Machine-learning estimates, not calculations

Compound & Method & Remark & Result \\
\hline
P63/mmc Ta2GaC(0001) on C2/c Al2Ge2O7(11-1) & ML-r²SCAN+rVV10 & this method failed a lab check: work of separation & work of separation per unit area 1.88 J/m² \\
orthorhombic Ca$_2$SnO$_4$ (010) covered by TiSi$_2$ (010) [Fddd] & ML-r²SCAN+rVV10 & this method failed a lab check: work of separation & work of separation per unit area 2.24 J/m² \\
orthorhombic Pd$_7$Se$_4$ (010) covered by orthorhombic TiGe$_2$ (001) & ML-r²SCAN+rVV10 & - & work of separation per unit area 2.56 J/m² \\
trigonal Ge$_2$As$_2$Te$_5$ (0001) covered by rhombohedral Ba$_2$NF (0001) & ML-r²SCAN+rVV10 & - & work of separation per unit area 0.57 J/m² \\
P42/mmc PtS(101) on R-3c Al2O3(01-12) & ML-r²SCAN+rVV10 & - & work of separation per unit area 0.79 J/m² \\
I4/mcm Hf2Si(001) on R-3m KErTe2(10-14) & ML-r²SCAN+rVV10 & this method failed a lab check: work of separation & work of separation per unit area 1.64 J/m² \\
rhombohedral Ca$_2$AsI (10$\bar{1}$4) covered by hexagonal NbN (10$\bar{1}$0) & ML-r²SCAN+rVV10 & this method failed a lab check: work of separation & work of separation per unit area 0.92 J/m² \\
Pm-3m VRh3(110) on P42/mnm CoF2(100) & ML-r²SCAN+rVV10 & this method failed a lab check: work of separation & work of separation per unit area 1.73 J/m² \\
hexagonal NbSi$_2$ (0001) covered by hexagonal Zr$_5$Si$_3$ (0001) & ML-r²SCAN+rVV10 & - & work of separation per unit area 4.03 J/m² \\
oP$_{10}$-CrB$_4$ (101) covered by monoclinic Ni$_3$Sn$_4$ (001) & ML-r²SCAN+rVV10 & - & work of separation per unit area 2.47 J/m² \\
orthorhombic GeAsSe (001) covered by CsCl-type NdZn (110) & ML-r²SCAN+rVV10 & this method failed a lab check: work of separation & work of separation per unit area 1.5 J/m² \\
trigonal BeF$_2$ (10$\bar{1}$1) covered by tetragonal Sn (101) & ML-r²SCAN+rVV10 & this method failed a lab check: work of separation & work of separation per unit area 0.44 J/m² \\
Fm-3m Cu(110) on R-3c LaCuO3(01-12) & ML-r²SCAN+rVV10 & - & work of separation per unit area 3.06 J/m² \\
I4/mmm ZrH2(101) on R3m NiS(11-20) & ML-r²SCAN+rVV10 & - & work of separation per unit area 2.11 J/m² \\
I4/mmm MoSi2(101) on I-42d CuInTe2(110) & ML-r²SCAN+rVV10 & this method failed a lab check: work of separation & work of separation per unit area 1.41 J/m² \\
trigonal MgBe$_2$N$_2$ (10$\bar{1}$1) covered by hexagonal MoC (10$\bar{1}$0) & ML-r²SCAN+rVV10 & this method failed a lab check: work of separation & work of separation per unit area 1.03 J/m² \\
orthorhombic V$_3$B$_4$ (001) covered by tetragonal TaO$_2$ (100) & ML-r²SCAN+rVV10 & - & work of separation per unit area 3.31 J/m² \\
monoclinic As$_2$Te$_3$ (001) covered by orthorhombic HfSi$_2$ (021) & ML-r²SCAN+rVV10 & this method failed a lab check: work of separation & work of separation per unit area 1 J/m² \\
tetragonal WSi$_2$ (001) covered by cubic CoSi (100) & ML-r²SCAN+rVV10 & - & work of separation per unit area 4.05 J/m² \\
cubic LaB$_6$ (111) covered by hexagonal Zr (0001) & ML-r²SCAN+rVV10 & - & work of separation per unit area 3.12 J/m² \\
interface between Na (110) and FeB-type TiSi (110) & ML-r²SCAN+rVV10 & this method has passed no lab check, and failed one on pairs that react & interface separation energy 1.04 J/m² \\
interface between Pt$_3$Sn (111) and C40-type TaSi$_2$ (10$\bar{1}$1) & ML-r²SCAN+rVV10 & this method has passed no lab check, and failed one on pairs that react & interface separation energy 3.47 J/m² \\
α-SnWO$_4$ (010) covered by trigonal GaPO$_4$ (0001) & ML-r²SCAN+rVV10 & - & work of separation per unit area 0.63 J/m² \\
hexagonal Sm (0001) covered by cubic TiRu (111) & ML-r²SCAN+rVV10 & - & work of separation per unit area 3.89 J/m² \\